Approximate values: calculated results with some random noise added.

As for the copper–vacancy pair moving on the niobium sublattice in bcc niobium, the single-vacancy formation energy with approximate r2SCAN meta-GGA comes out at about 2.88 eV.
With the approximate r2SCAN meta-GGA functional, the migration barrier within the (1 1 1) plane for interstitial germanium (Ge_i) diffusion in rock-salt magnesium oxide (neutral charge state) works out to about 0.75 eV.
For P incorporated on the As sublattice at the Al0.25Ga0.75As-on-GaAs(001) interface (1.56×10¹⁴ per cm²), approximate r2SCAN meta-GGA gives the relative energy when substituting for As in the 8th GaAs atomic layer (main interface site = 0) as 0.05 eV.
If approximate r2SCAN+rVV10 is used for Ag2MoO4 (110) with a WSi2 (001) overlayer (remark: this method failed a lab check: work of separation), the resulting work of separation per unit area is 1.8 J m-2.
Property: E_bind (EF at midgap, energy released on pairing); system: C on O's site next to Y on Zr's site in HfZrO4 (Pc, an ordered alloy) (remark: the host may rearrange around C_O(+4)); approximate HSE06 hybrid DFT value: 0.57 eV.
Evaluating the Ec(GeBi2Te4) - Ec(PtS2) for a GeBi2Te4/PtS2 van der Waals heterostructure with approximate r2SCAN+rVV10 with HSE06 band edges gives -0.32 eV.
If approximate r2SCAN meta-GGA is used for the Cu interstitial at the interface between the Ge layer and the underlying Si0.25Ge0.75(001) (0.79×10¹⁴ per cm²) (remark: another sort of site lies lower; the alloy is an ordered stand-in), the resulting segregation energy E_seg from the Si0.25Ge0.75 interior is about 0.06 eV.
Applied to Pnma CaTiO3(100) on Ia-3 Lu2O3(110), approximate r2SCAN+rVV10 with HSE06 band edges gives the Ec(CaTiO3) - Ec(Lu2O3) as about -3.24 eV.
Based on approximate r2SCAN+rVV10 with HSE06 band edges, the Ev(Sb2Se3) - Ev(CoAsS) for the Sb2Se3 (100)/CoAsS (010) interface is estimated at 0.4 eV.
With the approximate r2SCAN+rVV10 with HSE06 band edges functional, the Ec(CdTe) - Ec(CaZnF4) for F-43m CdTe(110) on I41/a CaZnF4(101) works out to -1.66 eV.
For the (F_S–Re_Mo) defect complex in 2H-molybdenum disulfide, the (0/−) acceptor level below the conduction band expected from approximate HSE06 hybrid DFT is 0.02 eV.
